Learned estimates of DFT results for possibly hypothetical materials (not simulated directly):

ML-r2SCAN on a learned potential's paths gives Ca vacancy diffusion in CaB2O4 (space group Cmme) (ion charge: 2, path: the easiest) a migration barrier of 2.1 eV.

ML-r2SCAN on a learned potential's paths gives N vacancy diffusion in Hf2InN (space group P63/mmc) (path: the easiest) a migration barrier of 3.3 eV.

ML-r2SCAN on a learned potential's paths predicts that B hopping between interstitial positions in ScB2 (space group P6/mmm) (path: the easiest) has a migration barrier of 0.5 eV.

ML-r2SCAN on a learned potential's paths gives Zn vacancy diffusion in alpha-Zn3V2O8 (ion charge: 2, path: the easiest) a migration barrier of 0.8 eV.

ML-r2SCAN on a learned potential's paths gives Sc hopping between interstitial positions in Sc3Mg2Tc (space group P-3m1) (path: the easiest) a migration barrier of 0.3 eV.

ML-r2SCAN on a learned potential's paths gives Ba migration by the vacancy mechanism in Ba4HfSe6 (space group R-3c) (charge: 2, path: the easiest) a migration barrier of 1.2 eV.

ML-r2SCAN on a learned potential's paths gives Pa vacancy diffusion in Mg2PaN3 (space group C2/m) (ion charge: 3, path: the easiest) a migration barrier of 2.8 eV.

ML-r2SCAN+U on a learned potential's paths gives O migration by the vacancy mechanism in Rb2Ti3V2Sn2O17 (space group P212121) (charge: -2, path: the easiest) a migration barrier of 0.9 eV.

ML-r2SCAN on a learned potential's paths predicts that Lu vacancy diffusion in Lu2Hf3N6 (space group C2/m) (ion charge: 2, path: the easiest) has a migration barrier of 2.9 eV.

ML-HSE06 on a learned potential's paths predicts that Ag vacancy diffusion in Ag2ZnSiSe2S2 (space group C2) (ion charge: 1, path: the easiest) has a migration barrier of 0.4 eV.

ML-r2SCAN on a learned potential's paths predicts that Ca migration by the interstitial mechanism in CaTe (space group Fm-3m) (charge: 2, path: the easiest) has a migration barrier of 0.8 eV.

ML-r2SCAN+rVV10 on a learned potential's paths gives P vacancy diffusion in AgP3Se6 (space group R3) (ion charge: 2, path: the easiest) a migration barrier of 0.9 eV.

ML-r2SCAN+rVV10 on a learned potential's paths gives Te hopping between interstitial positions in ordered Mg0.25Zn0.75Te (space group P3m1) (path: the easiest) a migration barrier of 0.2 eV.

ML-HSE06 on a learned potential's paths predicts that B migration by the interstitial mechanism in GdB3O6 (space group C2/c) (charge: 2, path: the easiest) has a migration barrier of 0.9 eV.

ML-r2SCAN on a learned potential's paths predicts that O vacancy diffusion in Ba2Ir3O10 (space group C2/m) (path: the easiest) has a migration barrier of 1.1 eV.

ML-HSE06 on a learned potential's paths gives Zn vacancy diffusion in Zn2MnSn2O8 (space group C2/c) (ion charge: 2, path: the easiest) a migration barrier of 0.9 eV.

ML-r2SCAN on a learned potential's paths predicts that C vacancy diffusion in Cr3OsC2 (space group P-6m2) (path: the easiest) has a migration barrier of 2.9 eV.

ML-HSE06 on a learned potential's paths gives Ag vacancy diffusion in Ag2SiO3 (space group Cmc21) (ion charge: 1, path: the easiest) a migration barrier of 0.2 eV.

ML-r2SCAN on a learned potential's paths predicts that Li hopping between interstitial positions in Li8VNb7O24 (space group R3) (ion charge: 1, path: the easiest) has a migration barrier of 0.8 eV.

ML-HSE06 on a learned potential's paths gives Zn vacancy diffusion in Ba2ZnSb2 (space group Ibam) (ion charge: 2, path: the easiest) a migration barrier of 1.4 eV.

ML-HSE06 on a learned potential's paths gives O vacancy diffusion in Mg2MnO4 (space group I41/acd) (ion charge: -2, path: the easiest) a migration barrier of 1.1 eV.

ML-r2SCAN on a learned potential's paths predicts that Ca hopping between interstitial positions in Ca2PbO4 (space group P4122) (ion charge: 2, path: the easiest) has a migration barrier of 0.4 eV.

ML-HSE06 on a learned potential's paths gives O vacancy diffusion in AcGaO3 (space group Pnma) (ion charge: -2, path: the easiest) a migration barrier of 0.3 eV.

ML-HSE06 on a learned potential's paths gives Al migration by the interstitial mechanism in AuAlCr4S8 (space group F-43m) (charge: 1, path: the easiest) a migration barrier of 1.1 eV.

ML-r2SCAN+rVV10 on a learned potential's paths predicts that Se hopping between interstitial positions in Sc3InSe6 (space group C2/m) (path: the easiest) has a migration barrier of 0.6 eV.

ML-HSE06 on a learned potential's paths predicts that Sb vacancy diffusion in LaYSb2Se6 (space group Pmn21) (ion charge: 2, path: the easiest) has a migration barrier of 1.0 eV.

ML-r2SCAN on a learned potential's paths gives Ge migration by the vacancy mechanism in CaGaGe (space group P3m1) (path: the easiest) a migration barrier of 1.0 eV.

ML-HSE06 on a learned potential's paths predicts that O vacancy diffusion in Gd2Po2O7 (space group Fd-3m) (ion charge: -2, path: the easiest) has a migration barrier of 0.7 eV.

ML-r2SCAN on a learned potential's paths predicts that Sr migration by the vacancy mechanism in Sr3V2O8 (space group R-3m) (charge: 2, path: the easiest) has a migration barrier of 1.1 eV.

ML-HSE06 on a learned potential's paths gives N vacancy diffusion in FeSn2(CN)6 (space group P-3) (ion charge: 1, path: the easiest) a migration barrier of 1.0 eV.

ML-HSE06 on a learned potential's paths predicts that Ba hopping between interstitial positions in ordered BaHf0.25Zr0.75O3 (space group I4mm) (ion charge: 2, path: the easiest) has a migration barrier of 0.3 eV.

ML-r2SCAN on a learned potential's paths gives Po hopping between interstitial positions in Cu3ZnPo4 (space group I-42m) (path: the easiest) a migration barrier of 0.2 eV.